These calculated values have been blurred a little, so none is exact

## fluorite CaF2, Au atom at an interstitial site in the -1 charge state
approximate HSE06 results
remark: In r2SCAN a form with the displaced host atom further from the guest, or the host further rearranged, lies up to 0.6 eV below the lowest compact form; The lowest form's or the saddle's largest moves, in the smaller cell and then in HSE06, add up to over 0.8 Å, so HSE06's value is less sure
long-range migration barrier (within the (1 1 1) plane): 0.62 eV

## La2O3 [P-3m1], interstitial C atom, q = -2, hexagonal
approximate r2SCAN results
migration barrier (within the (0 0 1) plane): 1.49 eV

## Al2O3 [R-3c], interstitial Ca diffusion, corundum, charge +2
approximate r2SCAN results
migration barrier (in all three dimensions): 2.82 eV

## zinc-blende GaSb, F interstitial in charge state -1
approximate r2SCAN results
migration barrier (in all three dimensions): 0.43 eV

## titania [I4_1/amd], migration of the vanadium interstitial, anatase, charge state +5
approximate r²SCAN results
3D migration energy barrier E_m: 2.14 eV

## HfO2, mobile interstitial Ta [+2], monoclinic, unpaired electrons: 1
approximate HSE06 results
rate-limiting migration barrier (along [1 0 1]): 2.77 eV

## W, W-site Zn with an adjacent W vacancy, bcc
approximate r2SCAN results
activation energy for migration (in all three dimensions): 2.46 eV

## Y2O3 [Ia-3], +1 state of substitutional F on the O sublattice diffusing with a O vacancy, bixbyite
approximate r2SCAN results
activation energy for migration (in all three dimensions): 1.65 eV